{"compound": "(012)-oriented Cd2 Mn1 O4 surface", "space_group": "Pbam", "method": "ML-r2SCAN+U", "ionization energy [eV]": 5.57}
{"compound": "(0001)-oriented Co1 Mg15 O16 surface", "space_group": "R-3m", "method": "ML-r2SCAN meta-GGA", "ionization energy [eV]": 3.96}